Machine-learning estimates, not calculations

Q: What does ML-predicted r2SCAN give for S<sub>i</sub> diffusion in bixbyite Y<sub>2</sub>O<sub>3</sub> (-2 charge state)?
A: The migration barrier is 1.66 eV.

Task: estimate the ML-r2SCAN result for diffusion of O-site Cl via O vacancies in zircon-type ZrSiO<sub>4</sub> (+3 charge state).
Answer: migration barrier 2.7 eV

Q: What does surrogate r2SCAN give for As<sub>i</sub> diffusion in corundum Al<sub>2</sub>O<sub>3</sub> (+1 charge state)?
A: The migration barrier is 2.15 eV.

Q: What does estimated r2SCAN give for Br<sub>i</sub> diffusion in hexagonal La<sub>2</sub>O<sub>3</sub> (+1 charge state)?
A: The migration barrier is 1.14 eV.

Q: What does estimated r2SCAN give for P<sub>i</sub> diffusion in zinc-blende GaSb (+1 charge state)?
A: The migration barrier is 0.49 eV.

Task: estimate the ML-HSE06 result for Co<sub>i</sub> diffusion in 3C-SiC (neutral).
Answer: migration barrier 1.57 eV

Q: What does ML-estimated r2SCAN give for diffusion of Al-site Na via Al vacancies in fcc Al?
A: The migration barrier is 1 eV.

Task: estimate the estimated r2SCAN result for diffusion of Y-site Be via Y vacancies in rhombohedral YOF (-4 charge state).
Answer: migration barrier 2.44 eV

Task: estimate the ML-predicted r2SCAN result for W migration by the interstitial mechanism in Sc2O3 in Ia-3 (bixbyite, charge +6).
Answer: migration barrier 2.51 eV

Task: estimate the ML-r2SCAN result for B<sub>i</sub> diffusion in α-quartz GeO<sub>2</sub> (+3 charge state).
Answer: migration barrier 0.8 eV

Q: What does ML-predicted r2SCAN give for I migration by the vacancy mechanism in ZnS in F-43m (zinc-blende, on S's site, paired with a vacancy of S, charge -1)?
A: The migration barrier is 3.02 eV.

Task: estimate the ML-estimated r2SCAN result for Ge<sub>i</sub> diffusion in rhombohedral LaAlO<sub>3</sub> (neutral).
Answer: migration barrier 1.13 eV

Task: estimate the surrogate r2SCAN result for diffusion of Zn-site Fe via Zn vacancies in wurtzite ZnO (-1 charge state).
Answer: migration barrier 1.12 eV

Task: estimate the ML-estimated r2SCAN result for Pd migration by the interstitial mechanism in HfO2 in Pca21 (polar orthorhombic, charge 0).
Answer: migration barrier 1.18 eV

Q: What does estimated r2SCAN give for Ca migration by the vacancy mechanism in Ta in Im-3m (bcc, on Ta's site, paired with a vacancy of Ta)?
A: The migration barrier is 1.04 eV.

Task: estimate the estimated r2SCAN result for Ge migration by the interstitial mechanism in GaP in F-43m (zinc-blende, charge +4).
Answer: migration barrier 1.93 eV